These calculated values have been blurred a little, so none is exact

θ-Al2O3, vacant Al site and the Mg-on-Al substitution side by side | approximate HSE06 (remark: the host may rearrange around Mg_Al–v_Al(+1); Mg_Al–v_Al can rearrange into a lower defect) | ε(+1/-1) − E_V 1.57 eV
monoclinic HfO2, C_O-Li_i pair | approximate HSE06 (remark: C_O–Li_i(+5) may not be converged) | binding energy for C_O(+4) + Li_i(+1) → C_O–Li_i(+5) -0.04 eV
4H-SiC (P63mc), Si vacancy next to a Si vacancy | approximate HSE06 (remark: v_Si–v_Si(-3) can rearrange into a lower defect; the host may rearrange around v_Si–v_Si(-3); v_Si can rearrange into a lower defect) | binding energy of the pair in charge state -3 -1.12 eV
Si-I, first-neighbour pair formed by one N atom in place of a host Si atom and Ge at a site normally held by Si | approximate HSE06 | transition level above valence band (0/-1) 0.76 eV
A-La2O3, N_O-Zr_La complex | approximate HSE06 | energy of the 0/-2 transition below the conduction band bottom -0.1 eV
bixbyite Y2O3, vacancy-mediated Zn_Y (V_Y partner) with charge -4 | approximate HSE06 (remark: The guest and the vacancy have formal charges of one sign, so they may repel, and be kept together only by the definition) | diffusion barrier (in all three dimensions) 2.56 eV
bixbyite In2O3, Mo in place of one In atom | approximate HSE06 | distance of the +2/+1 level below the conduction band 0.4 eV
HfZrO4 (Pc), vacant Zr site with W on the Hf sublattice as its nearest neighbour, an ordered alloy | approximate HSE06 (remark: a level of W_Hf–v_Zr may be missing) | E(-3/-4) − E_VBM 4.33 eV
orthorhombic Si2N2O, C at a site normally held by N immediately neighbouring the C_N substitutional defect | approximate HSE06 | binding energy, neutral complex from neutral partners -0.07 eV
SnO2, diffusing Si interstitials with charge +4, rutile | approximate HSE06 (remark: In r2SCAN a form with the displaced host atom further from the guest, or the host further rearranged, lies up to 0.2 eV below the lowest compact form) | hopping barrier for long-range diffusion (along [0 0 1]) 0.05 eV
Sc2O3 (Ia-3), interstitial Fe atom [+3], bixbyite, unpaired electrons: 5 | approximate HSE06 | migration barrier (in all three dimensions) 1.82 eV
wurtzite AlN, nearest-neighbor pair of Zn replacing an Al atom and Zn on the Al site | approximate HSE06 | energy gain upon Zn_Al(-1) + Zn_Al(0) → Zn_Al–Zn_Al(-1) 0.49 eV